A fitted model's guesses:

At the ML model of a dielectric-dependent hybrid with spin–orbit coupling level, β-Al0.5In0.25Ga1.25O3/β-Al0.5Ga1.5O3 on β-Al1.25In0.25Ga0.5O3(010) (remark: this method failed a lab check) shows a hole barrier from the first layer into the second of 0.1 eV.
According to an ML model of a dielectric-dependent hybrid with spin–orbit coupling, the junction between NaNb₀.₇₅Sb₀.₂₅O₃ and LaScO₃, pseudomorphic on LaScO₃(001) (remark: this method failed a lab check) has a hole barrier from the first layer into the second of 0.1 eV.